Estimated by a model fitted to DFT

R-3m Sb(0001) on P63/mmc Ru(10-10); ML-predicted r²SCAN+rVV10; work of separation (WoS): 2.4 J/m2
Fdd2 Ba3P4(110) on Pnma PbBi2S4(001); ML-predicted r²SCAN+rVV10; work of separation (WoS): 0.9 J/m2
trigonal InSiTe₃(0001) grown on scheelite-type HfGeO₄(112); ML-predicted r²SCAN+rVV10; work of separation (WoS): 0.4 J/m2
Ba(110) on NaF(001) (rock salt structure); ML-predicted r²SCAN+rVV10 (remark: this method failed a lab check: a work of adhesion's change between two substrates); interfacial cleavage energy: 0.2 J/m2
F-43m GaSb(100) on F-43m ScNiSb(100); ML-predicted r²SCAN+rVV10; work of separation (WoS): 2.3 J/m2
hexagonal WB₂(0001) grown on cubic Laves phase HfMo₂(110); ML-predicted r²SCAN+rVV10; work of separation (WoS): 5.1 J/m2
hexagonal Ru(0001) grown on orthorhombic Ir₂Si(001); ML-predicted r²SCAN+rVV10; work of separation (WoS): 4.3 J/m2
Pm-3m PrMg(100) on P-3m1 NiTe2(0001); ML-predicted r²SCAN+rVV10; work of separation (WoS): 2.2 J/m2
zircon-structured HfSiO₄(100)/Al₃Sc(111) interface; ML-predicted r²SCAN+rVV10 (remark: this method failed a lab check: a work of adhesion's change between two substrates); interfacial cleavage energy: 1 J/m2
P6/mmm SrAg5(0001) on Fm-3m DyH2(111); ML-predicted r²SCAN+rVV10; work of separation (WoS): 1.5 J/m2
P-6m2 WC(10-10) on C2/c MgGeO3(110); ML-predicted r²SCAN+rVV10 (remark: this method failed a lab check: work of separation); work of separation (WoS): 0.8 J/m2
orthorhombic Nb₃B₄(101) grown on hexagonal La(0001); ML-predicted r²SCAN+rVV10; work of separation (WoS): 3.1 J/m2